Crystal, Functional, Remark, Predicted Tauc gap [eV]
a-Sn₀.₅₇Zn₀.₂₅Si₀.₁₈O₁.₇₅, ML-r²SCAN with HSE06's shift, a learned potential made the glass; this method failed a lab check, 2.66
amorphous C84Ta16 oxynitride with 5% N, ML-r²SCAN with HSE06's shift, a learned potential made the glass; this method failed a lab check, 4.44
a-Si₀.₅₅Nb₀.₄₅O₂.₂₃, ML-r²SCAN with HSE06's shift, a learned potential made the glass; this method failed a lab check, 4.62
amorphous Mo60Al33Nb7 oxide, ML-r²SCAN with HSE06's shift, a learned potential made the glass; this method failed a lab check, 4.12
a-Te₀.₆₂Cu₀.₃₂Ge₀.₀₆, ML-r²SCAN with HSE06's shift, a learned potential made the glass; this method failed a lab check, 0.79
a-In₀.₄₄Y₀.₃₃Al₀.₂₃Ox, ML-r²SCAN with HSE06's shift, a learned potential made the glass; this method failed a lab check, 3.41
a-Hf₀.₅₆Al₀.₂₆Ti₀.₁₈O₁.₈₇, ML-r²SCAN with HSE06's shift, a learned potential made the glass; this method failed a lab check, 4.31
amorphous yttrium hafnium aluminum oxynitride (Y₀.₃₄Hf₀.₃₄Al₀.₃₂O₁.₁₇₄N₀.₃₃₁), ML-r²SCAN with HSE06's shift, a learned potential made the glass; this method failed a lab check, 4.10